Estimates only: a machine-learned model predicted what each named method would give, and no value below is a calculation or measurement. Some random noise has been added.

If ML-predicted HSE06 is used for a defect pair in SiGe (F-43m) with Fe at an interstitial site next to Hf occupying one Si site, the resulting pairing energy (isolated neutral defects minus neutral pair, positive if bound) is about 0.78 eV.
Within ML-predicted r2SCAN, the relaxed separation energy per unit area for Sr(111)/Al-ended Ti2AlC(0001) (211 MAX structure) with B at an areal density of 9.6 nm^-2 between film and substrate (remark: not checked against measurements) comes to 1.89 J/m2.
The ML-predicted r2SCAN value of the relaxed work of separation for a film of CuAu(101) on anti-CdI2-type Nb2C(01-11) with 7.5e14 atoms/cm² of C at the interface (remark: not checked against measurements) is about 2.0 J/m2.
With exchange and correlation described by ML-predicted r2SCAN, the bulk-to-interface transfer energy (dopant energy at the best interface site minus that in the semiconductor) for interstitial Ni at the junction of Mo and Si(110) (remark: an idealized interface) is -1.57 eV.
Within ML-predicted r2SCAN, the best-site segregation energy (interface minus semiconductor interior) for W at an interstitial site sitting between the Pd2Si (Fe2P type) film and the Ge(111) surface (remark: an idealized interface) comes to -2.6 eV.
Applied to the nearest-neighbour configuration of an extra Li atom between lattice sites and a single Mo atom replacing Si in silicon, ML-predicted HSE06 gives the binding energy (drop in energy from two distant neutral defects to one neutral pair) as 1.5 eV.
We report the ML-predicted HSE06 binding energy (separated minus paired, all defects neutral) for a complex of Be occupying one Ge site and an extra Al atom between lattice sites at nearest-neighbour separation in SiGe, ordered as zinc blende (the real alloy is random) as 2.24 eV.
For the Mg(0001)/bixbyite-type Sc2O3(110) stack with 2.2e14 Zr atoms per square centimetre between the layers (remark: not checked against measurements), we find the ML-predicted r2SCAN work of adhesion (energy per area to part the interface into relaxed surfaces, leaving the impurity where the energy is lower) to be about 1.19 J/m2.
Next is the Cu(111)-on-MnP-type NiGe(111) interface carrying 3.7 O atoms per square nanometre (remark: this method has passed no lab check, and failed one on pairs that react), where ML-predicted r2SCAN+rVV10 puts the relaxed work of adhesion at about 2.0 J/m2.
Applied to the Pt(001)/monoclinic tungsten trioxide-type WO3(010) interface after the addition of 7.2 atoms/nm² of C (remark: this method failed a lab check: a work of adhesion's change between two substrates), ML-predicted r2SCAN+rVV10 gives the relaxed separation energy per unit area as 0.45 J/m².
For a system consisting of a single Nb interstitial at the interface of amorphous Zr0.8Sc0.2O1.9 on Ge(001) (remark: an idealized interface; a learned potential made the glass), the ML-predicted r2SCAN dopant segregation energy (positive if the dopant prefers the semiconductor interior to every interface site) is about -3.7 eV.
For reference, the ML-predicted r2SCAN segregation energy (best interface site versus semiconductor bulk, negative values favour pile-up) for a single Hf interstitial at the interface that Si(001) forms with amorphous CaO (remark: an idealized interface; a learned potential made the glass) is about -4.2 eV.
Applied to an overlayer of In(101) on VSi-ended A15-type V3Si(001) with Cl at a coverage of 1.17 ML at the buried interface (remark: this method has passed no lab check, and failed one on pairs that react), ML-predicted r2SCAN+rVV10 gives the work of separation after relaxation as 1.4 J/m².
The ML-predicted r2SCAN prediction for the segregation energy (energy change on moving the dopant from inside the semiconductor to its most stable interface site) of substitutional P at the interface between Mg and SiGe(110) (remark: an idealized interface) is -1.0 eV.
The entry for Sb(0001) on Nb-ended aluminium diboride-type NbB2(0001) with 0.43 ML of O between them (remark: not checked against measurements) records the ML-predicted r2SCAN relaxed interfacial work of separation as about 1.02 J/m2.
[ML-predicted r2SCAN] The relaxed work of adhesion for Ba(110) on Ni2Si(210) (Co2Si structure) with C at a coverage of 0.57 ML where the two meet (remark: not checked against measurements) is 2.0 J/m².
In ML-predicted r2SCAN, the solute segregation energy (energy with the dopant at its preferred interface site less that with it in the semiconductor) associated with an extra Hf atom between lattice sites at the junction of amorphous Tb2O3 and Si(001) (remark: an idealized interface; a learned potential made the glass) is -5.06 eV.
When an interstitial Al atom next to the Ni-on-Al substitution in α-Al2O3 is treated with ML-predicted HSE06, the neutral-pair binding energy is 4.1 eV.
